Output of a DFT surrogate for real and hypothetical materials (not first-principles results).

When RbErZnTe3 in C2, monoclinic is calculated with ML-r²SCAN+rVV10, the hole DOS effective mass is 0.76 m₀.
We ran ML-r²SCAN on PbSi2O5 in P2_1/c, monoclinic and found that its hole DOS effective mass is 6.3 m₀.
When K3TbDy2Se6 in P-4c2, tetragonal is calculated with ML-r²SCAN+rVV10, the hole DOS effective mass is 1.41 m₀.
We ran ML-r²SCAN+rVV10 on ScI2Br in Cmcm, orthorhombic and found that its hole DOS effective mass is 1.26 m₀.
When Rb2MnF4 in I4/mmm is calculated with ML-r²SCAN+U, the hole DOS effective mass is 26.4 m₀.
We ran ML-r²SCAN on Sr2Fe3O6 in Pnnm, orthorhombic and found that its hole DOS effective mass is 8.8 m₀.
We ran ML-r²SCAN on NaSr4Ga2B8O18Br3 in P4_2nm, tetragonal and found that its hole DOS effective mass is 4.7 m₀.
When Mg3Pu2O5S2 in I4/mmm, tetragonal is calculated with ML-r²SCAN, the hole DOS effective mass is 3.40 m₀.
When Zn2HgTeO6 in C2/c is calculated with ML-r²SCAN+U, the hole DOS effective mass is 6.6 m₀.
When CaCoMn3O8 in Cm, monoclinic is calculated with ML-r²SCAN+U, the hole DOS effective mass is 3.67 m₀.
When Sr2SeSnO6 in C2/m, monoclinic is calculated with ML-r²SCAN+U, the hole DOS effective mass is 2.29 m₀.
We ran ML-r²SCAN+rVV10 on C34H44 in P-1, triclinic and found that its hole DOS effective mass is 7.2 m₀.